{"formula": "monoclinic Na3GaH2V2O9", "sg": "C2/m", "xc": "ML-DFT (r2SCAN)", "hole mass [m_e]": 7.8}
{"formula": "triclinic HgCSrS2", "sg": "P-1", "xc": "ML-r²SCAN+rVV10", "hole mass [m_e]": 0.89}
{"formula": "orthorhombic SnAl6Sr6Ge2O21", "sg": "Pmm2", "xc": "ML-DFT (r2SCAN)", "hole mass [m_e]": 2.91}
{"formula": "orthorhombic Mn4HgBr8", "sg": "Cmcm", "xc": "ML-r²SCAN+U+rVV10", "hole mass [m_e]": 2.19}
{"formula": "monoclinic NiCu2K3F9", "sg": "C2", "xc": "ML-r²SCAN+U", "hole mass [m_e]": 3.6}
{"formula": "orthorhombic Pb3Li14Cs2O14", "sg": "Immm", "xc": "ML-DFT (r2SCAN)", "hole mass [m_e]": 3.7}
{"formula": "monoclinic Mo15Ca8SbO32", "sg": "C2", "xc": "ML-r²SCAN+U", "hole mass [m_e]": 10.3}
{"formula": "orthorhombic Li5NaS3", "sg": "Imm2", "xc": "ML-r²SCAN+rVV10", "hole mass [m_e]": 1.28}
{"formula": "rhombohedral TlH3Br4", "sg": "R-3c", "xc": "ML-r²SCAN+rVV10", "hole mass [m_e]": 1.07}
{"formula": "triclinic Np3Ce2Na3Ba8O24", "sg": "P-1", "xc": "ML-DFT (r2SCAN)", "hole mass [m_e]": 5.0}
{"formula": "trigonal Mo2Ag6O7ClF3", "sg": "P3m1", "xc": "ML-DFT (r2SCAN)", "hole mass [m_e]": 2.57}
{"formula": "orthorhombic Sr3S2Se", "sg": "Immm", "xc": "ML-r²SCAN+rVV10", "hole mass [m_e]": 0.81}
{"formula": "SrCaNiWO6", "sg": "Pc", "xc": "ML-r²SCAN+U", "hole mass [m_e]": 5.6}
{"formula": "cubic CeKCs2Br6", "sg": "Fm-3m", "xc": "ML-r²SCAN+U+rVV10", "hole mass [m_e]": 26.8}
{"formula": "Be12Sb2Te3As4", "sg": "Pmc21", "xc": "ML-r²SCAN+rVV10", "hole mass [m_e]": 0.33}
{"formula": "hexagonal Y6Tb2As4Br3ClO16", "sg": "P-6m2", "xc": "ML-DFT (r2SCAN)", "hole mass [m_e]": 1.88}